ML-r²SCAN+rVV10 predicts that a TiAl(101)/YTaO4(010) stack, fit 2 has an interface dipole of 0.50 eV.